Estimates for ideal, clean interfaces

formula & functional & remark & W_sep [J/m2] \\
\hline
Immm LiC (101) with a P6₃/mmc Zr (101̄1) overlayer & estimated r2SCAN+rVV10 & this method failed a lab check: work of separation & 2.23 \\
P6₃/mmc Ti (0001) with a C2/m Ni₃Sn₄ (100) overlayer & estimated r2SCAN+rVV10 & - & 4.02 \\